Learned estimates of DFT results:

ML-r²SCAN run on BeCo contact on Ga2AsP(001) finished: interface energy = 1.03 J/m^2
ML-PBEsol run on orthorhombic RuSb (space group Cmcm) finished: ρ(300 K) = 34.2 μΩ·cm
ML-r²SCAN run on hexagonal Tb2Mg2PdPt (space group P6mm) finished: modulus of elasticity in shear = 24.7 GPa
ML-r²SCAN+rVV10 run on Li(110) on LaAlO3(10−14) (rhombohedral perovskite structure) (remark: this method failed a lab check) finished: interface separation energy = 1.24 J/m^2
ML-r²SCAN run on orthorhombic Lu2Si2O7 (space group Pnma), (210) facet finished: surface energy γ = 1.29 J/m^2
ML-r²SCAN0 run on orthorhombic Mg3Ga4O9 (space group Cmm2) finished: optical permittivity ε_opt = 3.02
ML-r²SCAN run on tetragonal Fe8Cu4Ni3Ir (space group P-42m) finished: ρ(300 K) = 9.4 μΩ·cm
ML-r²SCAN run on Ca2SbIrO6 (space group R-3) finished: m_h* = 2.27 m₀